| formula | symmetry | method | hole effective mass along the c axis [m_e] |
|---|---|---|---|
| potassium silver platinum fluoride (KAgPtF6) | #149 | ML-DFT (r2SCAN) | 31 |
| BaSrAg2As2 | P-3m1 | ML-r2SCAN+rVV10 | 0.98 |
| Ca2TbNbO6 | I4/m | ML-DFT (r2SCAN) | 2.57 |
| C12H9ClN2O4 | P-1 | ML-r2SCAN+rVV10 | 4.0 |
| KAgSbOF5 | #129 | ML-DFT (r2SCAN) | 5.8 |
| barium neodymium magnesium selenide (BaNd2MgSe5) | #140 | ML-DFT (r2SCAN) | 0.63 |
| ordered Cd0.25Zn0.75CO3 | #155 | ML-DFT (r2SCAN) | 7.4 |
| CsNbBr3Cl3 | #160 | ML-r2SCAN+rVV10 | 2.45 |
| La3SbO7 | #65 | ML-DFT (r2SCAN) | 3.2 |
| PbMgCaCl6 | P-31c | ML-r2SCAN+U+rVV10 | 0.85 |
| Ag2MnCl3F | #71 | ML-r2SCAN+U+rVV10 | 3.9 |
| Nd3YHf4O14 | P21 | ML-DFT (r2SCAN) | 4.9 |